Task: estimate the ML-r2SCAN on a learned potential's paths result for migration of the tin vacancy in Ti2SnSi in Pmma, #51 (path: the easiest).
Answer: barrier height for migration 0.63 eV

Q: What does ML-HSE06 on a learned potential's paths give for migration of the lanthanum vacancy in La2Pt2O7 in Fd-3m, #227 (ion charge: 3, path: the easiest)?
A: The barrier height for migration is 2.45 eV.

Task: estimate the ML-r2SCAN on a learned potential's paths result for interstitial sulfur (S_i) diffusion in CoHf4S8 in C2/m, #12 (path: the easiest).
Answer: barrier height for migration 0.75 eV

Task: estimate the ML-r2SCAN on a learned potential's paths result for migration of the zinc vacancy in DyZnAsO in P4/nmm, #129 (ion charge: 3, path: the easiest).
Answer: barrier height for migration 0.76 eV

Task: estimate the ML-r2SCAN on a learned potential's paths result for Si migration by the interstitial mechanism in Ir3NiSi8 in Pm-3m (path: the easiest).
Answer: barrier height for migration 1.31 eV

Q: What does ML-r2SCAN+rVV10 on a learned potential's paths give for interstitial gallium (Ga_i) diffusion in GaAs in F-43m, #216 (ion charge: 3, path: the easiest)?
A: The barrier height for migration is 0.74 eV.

Q: What does ML-r2SCAN+rVV10 on a learned potential's paths give for migration of the aluminum vacancy in GaAlP2 in P-4m2, #115 (ion charge: 3, path: the easiest)?
A: The barrier height for migration is 1.88 eV.

Task: estimate the ML-r2SCAN on a learned potential's paths result for migration of the calcium vacancy in CaMgAlPN4 in Pc, #7 (ion charge: 2, path: the easiest).
Answer: barrier height for migration 1.29 eV

Q: What does ML-r2SCAN+rVV10 on a learned potential's paths give for Ag migration by the vacancy mechanism in Ag2HgGeSe4 in Pmn21 (path: the easiest)?
A: The barrier height for migration is 0.51 eV.

Q: What does ML-r2SCAN on a learned potential's paths give for migration of the bismuth vacancy in LaBi2O4Br in P2_1/c, #14 (ion charge: 2, path: the easiest)?
A: The barrier height for migration is 1.95 eV.

Task: estimate the ML-r2SCAN on a learned potential's paths result for Sn migration by the interstitial mechanism in Sc2MgSn2 in P4/mbm (path: the easiest).
Answer: barrier height for migration 0.50 eV

Task: estimate the ML-HSE06 on a learned potential's paths result for migration of the strontium vacancy in Sr2V3O9 in P2_1, #4 (ion charge: 2, path: the easiest).
Answer: barrier height for migration 1.41 eV

Q: What does ML-r2SCAN on a learned potential's paths give for interstitial selenium (Se_i) diffusion in SbAsSeS2 in P2_1, #4 (ion charge: 1, path: the easiest)?
A: The barrier height for migration is 0.49 eV.

Q: What does ML-r2SCAN on a learned potential's paths give for Li migration by the interstitial mechanism in Li5Mg2Be12N11 in P321 (charge: 3, path: the easiest)?
A: The barrier height for migration is 0.71 eV.

Q: What does ML-HSE06 on a learned potential's paths give for migration of the lanthanum vacancy in La3YO6 in Ia-3, #206 (ion charge: 3, path: the easiest)?
A: The barrier height for migration is 1.99 eV.

Task: estimate the ML-HSE06 on a learned potential's paths result for interstitial oxygen (O_i) diffusion in K4GdNp3O12 in C2/m, #12 (ion charge: -2, path: the easiest).
Answer: barrier height for migration 1.21 eV

Q: What does ML-r2SCAN on a learned potential's paths give for interstitial iridium (Ir_i) diffusion in TmIrZn in P-62m, #189 (path: the easiest)?
A: The barrier height for migration is 0.74 eV.

Q: What does ML-HSE06 on a learned potential's paths give for interstitial calcium (Ca_i) diffusion in CaCdTe2 in Pmc2_1, #26 (ion charge: 2, path: the easiest)?
A: The barrier height for migration is 0.49 eV.

Q: What does ML-HSE06 on a learned potential's paths give for migration of the oxygen vacancy in GeBPO5 in Pna2_1, #33 (ion charge: -2, path: the easiest)?
A: The barrier height for migration is 0.77 eV.

Task: estimate the ML-r2SCAN on a learned potential's paths result for interstitial scandium (Sc_i) diffusion in ScInN2 in C2, #5 (ion charge: 3, path: the easiest).
Answer: barrier height for migration 1.67 eV

Q: What does ML-HSE06 on a learned potential's paths give for interstitial zinc (Zn_i) diffusion in ZnGa2TiO6 in R3, #146 (ion charge: 2, path: the easiest)?
A: The barrier height for migration is 1.00 eV.

Q: What does ML-HSE06 on a learned potential's paths give for migration of the lithium vacancy in LiAlGe2 in I-42d, #122 (ion charge: 1, path: the easiest)?
A: The barrier height for migration is 0.58 eV.

Task: estimate the ML-r2SCAN on a learned potential's paths result for migration of the zinc vacancy in Y2NiZn3 in Pmm2, #25 (path: the easiest).
Answer: barrier height for migration 0.64 eV

Task: estimate the ML-r2SCAN on a learned potential's paths result for migration of the barium vacancy in benitoite-type BaZrSi3O9 (ion charge: 2, path: the easiest).
Answer: barrier height for migration 1.71 eV